Approximate values: calculated results with some random noise added.

For the metastable (2+/+) charge transition level above the VBM for C substituting for O neighboring Ca substituting for Ga in monoclinic Ga2O3 (remark: the host may rearrange around C_O–Ca_Ga(+1)), the approximate HSE06 value is about 2.70 eV.
For Ru GB (11-22) with interstitial impurities (C at site 1, O at site 3), the ΔE_seg per defect at the approximate r2SCAN (Ansatz, on a learned potential's structure, mesh ang: 32) level of theory is -0.8 eV.
Note on Zn substituting for Ge at the interface between GaAs and the Ge(001) substrate (at a coverage of 1.55 × 10¹⁴ atoms cm⁻²): energy difference ΔE (substitutional site in the 2nd Ge atomic plane minus main interfacial site) with approximate r2SCAN is about 0.6 eV.
For V_Ni-mediated Ag_Ni diffusion in orthorhombic NiSi (Pnma, No. 62), approximate r2SCAN gives the highest saddle-point energy for solute jumps as 1.34 eV.
The table lists the approximate HSE06 (−/2−) charge transition level below the CBM for N substituting for O neighboring Ti substituting for Hf in zircon-type HfSiO4 as 2.05 eV.
